a-Si0.9Hf0.1O2/InGaAs2 by ML-r2SCAN with hybrid band edges (remark: a learned potential made the glass; this method failed a lab check) → conduction-band offset ΔE_c (barrier for electrons) 4.62 eV
a-Be0.9Ti0.1O1.1/GaN by ML-r2SCAN with hybrid band edges (remark: a learned potential made the glass; this method failed a lab check) → conduction-band offset ΔE_c (barrier for electrons) 2.03 eV
a-Hf0.8Ca0.2O1.1N0.47/GaN by ML-r2SCAN with hybrid band edges (remark: a learned potential made the glass; this method failed a lab check) → conduction-band offset ΔE_c (barrier for electrons) 1.31 eV
a-Mg0.5Si0.5O1.09N0.27/GaN by ML-r2SCAN with hybrid band edges (remark: a learned potential made the glass; this method failed a lab check) → conduction-band offset ΔE_c (barrier for electrons) 2.53 eV
a-La0.6Zr0.4O1.7/GaN by ML-r2SCAN with hybrid band edges (remark: a learned potential made the glass; this method failed a lab check) → conduction-band offset ΔE_c (barrier for electrons) 1.72 eV
a-Ti0.6Ga0.4O1.1N0.47/single-layer WS2 by ML-r2SCAN with hybrid band edges (remark: a learned potential made the glass; this method failed a lab check) → conduction-band offset ΔE_c (barrier for electrons) 0.30 eV
a-Sc0.9Ca0.1O1.45/InGaAs2 by ML-r2SCAN with hybrid band edges (remark: a learned potential made the glass; this method failed a lab check) → conduction-band offset ΔE_c (barrier for electrons) 2.80 eV
amorphous Zr0.8Y0.2O1.9 on GaN by ML-r2SCAN with hybrid band edges (remark: a learned potential made the glass; this method failed a lab check) → conduction-band offset ΔE_c (barrier for electrons) 1.37 eV
a-Mg0.6Lu0.4O1.03As0.11/Ge by ML-r2SCAN with hybrid band edges (remark: a learned potential made the glass; this method failed a lab check) → conduction-band offset ΔE_c (barrier for electrons) 2.23 eV
amorphous Ti0.9Al0.1O1.95 on Si3Ge by ML-r2SCAN with hybrid band edges (remark: a learned potential made the glass; this method failed a lab check) → conduction-band offset ΔE_c (barrier for electrons) 0.33 eV
a-Hf0.9Si0.1O1.45N0.36/GaAs by ML-r2SCAN with hybrid band edges (remark: a learned potential made the glass; this method failed a lab check) → conduction-band offset ΔE_c (barrier for electrons) 1.76 eV
a-Ge0.6Ba0.4O1.6/GaAs by ML-r2SCAN with hybrid band edges (remark: a learned potential made the glass; this method failed a lab check) → conduction-band offset ΔE_c (barrier for electrons) 1.22 eV
a-Lu0.8In0.2O1.29N0.14/4H-SiC by ML-r2SCAN with hybrid band edges (remark: a learned potential made the glass; this method failed a lab check) → conduction-band offset ΔE_c (barrier for electrons) -0.80 eV
a-Zr0.6Hf0.4O2/single-layer MoS2 by ML-r2SCAN with hybrid band edges (remark: a learned potential made the glass; this method failed a lab check) → conduction-band offset ΔE_c (barrier for electrons) 1.99 eV
a-Sc2O3/GaN by ML-r2SCAN with hybrid band edges (remark: a learned potential made the glass; this method failed a lab check) → conduction-band offset ΔE_c (barrier for electrons) 1.66 eV
a-Mg0.8Sc0.2O0.94N0.1/4H-SiC by ML-r2SCAN with hybrid band edges (remark: a learned potential made the glass; this method failed a lab check) → conduction-band offset ΔE_c (barrier for electrons) -0.20 eV
amorphous Hf0.9Si0.1O2 on 4H-SiC by ML-r2SCAN with hybrid band edges, after melting in r2SCAN (remark: this method failed a lab check) → conduction-band offset ΔE_c (barrier for electrons) 1.07 eV
a-YO1.29N0.14/SiGe3 by ML-r2SCAN with hybrid band edges (remark: a learned potential made the glass; this method failed a lab check) → conduction-band offset ΔE_c (barrier for electrons) 1.88 eV
a-Y0.7Pr0.3O1.5/Si by ML-r2SCAN with hybrid band edges (remark: a learned potential made the glass; this method failed a lab check; 4f levels left out) → conduction-band offset ΔE_c (barrier for electrons) 1.65 eV
a-AlSmO3/single-layer WSe2 by ML-r2SCAN with hybrid band edges (remark: a learned potential made the glass; this method failed a lab check; 4f levels left out) → conduction-band offset ΔE_c (barrier for electrons) 2.31 eV
amorphous Hf0.6Sc0.4O1.8 on 4H-SiC by ML-r2SCAN with hybrid band edges (remark: a learned potential made the glass; this method failed a lab check) → conduction-band offset ΔE_c (barrier for electrons) 0.77 eV
a-In0.8Ca0.2O1.4/GaN by ML-r2SCAN with hybrid band edges (remark: a learned potential made the glass; this method failed a lab check) → conduction-band offset ΔE_c (barrier for electrons) -1.34 eV
a-Nb0.5Ti0.5O1.37N0.59/GaN by ML-r2SCAN with hybrid band edges (remark: a learned potential made the glass; this method failed a lab check) → conduction-band offset ΔE_c (barrier for electrons) 0.11 eV
a-Sc0.5Ti0.5O1.27N0.32/InGaAs2 by ML-r2SCAN with hybrid band edges (remark: a learned potential made the glass; this method failed a lab check) → conduction-band offset ΔE_c (barrier for electrons) 1.59 eV
a-La0.8Zr0.2O1.16N0.29/GaN by ML-r2SCAN with hybrid band edges (remark: a learned potential made the glass; this method failed a lab check) → conduction-band offset ΔE_c (barrier for electrons) 1.14 eV
a-CaSiO3/GaAs by ML-r2SCAN with hybrid band edges (remark: a learned potential made the glass; this method failed a lab check) → conduction-band offset ΔE_c (barrier for electrons) 2.74 eV
a-Bi2O3/single-layer WS2 by ML-r2SCAN with hybrid band edges (remark: a learned potential made the glass; this method failed a lab check) → conduction-band offset ΔE_c (barrier for electrons) 0.73 eV
amorphous Ti0.9B0.1O1.95 on GaN by ML-r2SCAN with hybrid band edges (remark: a learned potential made the glass; this method failed a lab check) → conduction-band offset ΔE_c (barrier for electrons) 0.68 eV
a-Y0.6Ba0.4O1.7/4H-SiC by ML-r2SCAN with hybrid band edges (remark: a learned potential made the glass; this method failed a lab check) → conduction-band offset ΔE_c (barrier for electrons) -0.05 eV
a-Ca0.7Al0.3O1.15/single-layer MoS2 by ML-r2SCAN with hybrid band edges (remark: a learned potential made the glass; this method failed a lab check) → conduction-band offset ΔE_c (barrier for electrons) 3.36 eV
a-Tb2O3/InAlAs2 by ML-r2SCAN with hybrid band edges (remark: a learned potential made the glass; this method failed a lab check; 4f levels left out) → conduction-band offset ΔE_c (barrier for electrons) 1.47 eV
amorphous La0.9Tm0.1O1.5 on InAlAs2 by ML-r2SCAN with hybrid band edges (remark: a learned potential made the glass; this method failed a lab check; 4f levels left out) → conduction-band offset ΔE_c (barrier for electrons) 1.82 eV